Estimates, from a fitted model

Each compound, then its ML-estimated band gap [eV]
barium lithium tantalum oxide (BaLi2Ta2O7) | 3.82
YLa3H12 | 2.09
HgKCO3F (P-6m2) | 4.11
barium sodium ruthenium sulfide (BaNa2RuS4) | 1.12
CuN1.72Se0.28 | 2.28
Rb4Ag9Ga4S12 | 2.35
zinc mercury selenide (Zn0.7Hg0.3Se) | 1.34
Sn2PBr0.25Cl0.75S4 | 2.35
Rb2NaLuCl6 (Fm-3m) | 7.18
MnInS2I | 2.25
Cd(ScTe2)2 | 0.80
Ba3Bi4Se9 | 0.66
Mg3Hg4SeS6 | 1.85
Br4B | 3.67
NdLuO3 | 5.43
Sr2.97La0.03Bi2SeO9 | 2.90
Sm5Ti4BO17 | 3.68
rubidium europium bromide (RbEuBr3) | 2.96
LiInBr4O12 | 4.89
Ca0.59Sr1.41MgWO6 | 3.60
cadmium magnesium sulfide (Cd0.7Mg0.3S) | 3.13
AgP3(BiO3)4 | 3.00
strontium magnesium silicide (SrMgSi) | 0.57
Rb2K0.1Na0.9InBr6 | 3.40
Cu0.88K0.008Ag0.092InTe2 | 0.98
barium cesium iron telluride (BaCsFeTe4) | 0.64
NiAsS3 | 1.28
rubidium cobalt sulfide (Rb2CoS2) | 2.30
sodium aluminum chromium sulfide (NaAlCr4S8) | 1.43
tin silver indium selenide (Sn4AgInSe6) | 0.75
Sn3SF3Cl | 2.93
BaMg0.95Cd0.05Ti2O6 | 3.50